Properties predicted by machine learning for possibly hypothetical materials (not calculations).

compound & symmetry & system & functional & work function [eV] \\
\hline
Ca4Ta3Si9Tc12Pd2 & P1 & (001) surface & ML-r2SCAN & 3.23 \\
Mg$_{6}$Al$_{7}$ & No. 166 & (10$\bar{1}$7)-oriented surface & ML-r2SCAN & 3.83 \\